Estimates, from a fitted model

For each compound: ML-estimated band gap [eV]; ML-estimated heat of formation [eV/atom]; ML-estimated heat conductivity [W/(cm K)]; ML-estimated atomic volume Ω [Å³ per atom]
Nd<sub>2</sub>Te<sub>1.33</sub>Se<sub>1.67</sub> = 1.29 -2.0 0.014 29.3
Ge<sub>0.4</sub>Cd<sub>0.6</sub>Se = 1.48 -0.48 0.009 25.0
Hg<sub>2</sub>P<sub>3</sub>I<sub>0.61</sub>Ta<sub>0.39</sub> = 1.28 -0.19 0.011 23.8
Sm<sub>2</sub>EuO<sub>4</sub> = 2.42 -3.6 0.024 15.55
Mg0.2Ni0.8O = 3.91 -1.6 0.17 9.16
Bi<sub>2</sub>Ge<sub>2</sub>S<sub>6.3</sub>Se<sub>0.7</sub> = 1.45 -0.38 0.0073 24.3
K<sub>2</sub>Ga<sub>2</sub>S<sub>5</sub> = 2.99 -1.1 0.016 25.4
KSbZr<sub>2</sub>S<sub>6</sub> = 1.78 -1.4 0.012 25.4